Rough figures, taken from calculations and perturbed at random.

The short answer is that the approximate DFT-HSE06 complex binding energy (positive means attraction) for neutral defects for a F–Mg defect pair (F_O–Mg_Ti) in tetragonal strontium titanate (remark: sensitive to the host's soft mode; the perfect host can distort, which the reference lacks; the host may rearrange around Mg_Ti(0)) is about 2.79 eV.
The value we adopt for the approximate r2SCAN (VASP, relaxed, force limit: 0.01) segregation energy relative to the bulk of Al_Si at the a-Ti0.62Si0.38/Si contact (sample 1, plane 2, site 3, neighbours: 1 Ti, 4 Si) is about -1.0 eV.
Density functional theory with approximate DFT-r2SCAN puts the Em (3D) for interstitial Hf (Hf_i) diffusion in tetragonal titanium dioxide (I41/amd, #141, anatase, q = +4) at 2.18 eV.
For the complex binding energy (positive means attraction) for neutral defects of F on O's site next to a vacancy of La in rhombohedral LaAlO3 (R-3c), approximate DFT-HSE06 yields about 5.13 eV.
Approximate HSE06 + SOC puts the CBO (In0.9375Al0.0625As0.6875P0.3125 − CdS0.75Te0.25) for the CdTe0.25S0.75/In0.9375Al0.0625As0.6875P0.3125 interface on GaSb(110) (remark: this method failed a lab check: barrier for electrons) at -0.41 eV.
The approximate DFT-HSE06 data give the complex binding energy (positive means attraction) for neutral defects for a Be–Ca defect pair (Be_Ga–Ca_Ga) in β-gallium oxide (C2/m, #12) as 1.2 eV.
With the approximate DFT-r2SCAN functional, the binding energy of the solute-vacancy pair (positive when bound) for the Ge–vacancy pair moving on the W sublattice in cubic tungsten (Im-3m, #229, bcc) works out to 0.60 eV.
According to approximate DFT-r2SCAN, the intergranular segregation free energy for Os solute in Al at 650 K equals -0.53 eV.
For orthorhombic BaTiO3 (100) covered by cubic CdSe (100), we find the approximate r2SCAN+rVV10 with HSE06 band edges CBO (CdSe − BaTiO3) to be about 0.3 eV.
